Re(0001) on MgWO4(−111) (wolframite structure) | ML-r2SCAN+rVV10 with HSE06 band edges | n-type SBH: 0.9 eV
Cd(0001) on LaGaO3(010) (orthorhombic perovskite structure) | ML-r2SCAN+rVV10 with HSE06 band edges | n-type SBH: 2.4 eV
film of Pt(111) on BaWO4(101) | ML-r2SCAN+rVV10 with HSE06 band edges | n-type SBH: 3.7 eV
Cr(110) on Sb2O3(100) (valentinite structure) | ML-r2SCAN+rVV10 with HSE06 band edges | n-type SBH: 1.0 eV
film of Sb(0001) on BaO-terminated BaZrO3(001) | ML-r2SCAN+rVV10 with HSE06 band edges | n-type SBH: 3.1 eV
film of Pb(001) on β-silicon nitride-structured Si3N4(0001) | ML-r2SCAN+rVV10 with HSE06 band edges | n-type SBH: 3.7 eV
Cd(0001) on Zr-ended CaZrO3(010) (orthorhombic perovskite structure) | ML-r2SCAN+rVV10 with HSE06 band edges | n-type SBH: 2.0 eV
film of Ga(010) on Li3PO4(110) | ML-r2SCAN+rVV10 with HSE06 band edges | n-type SBH: 4.9 eV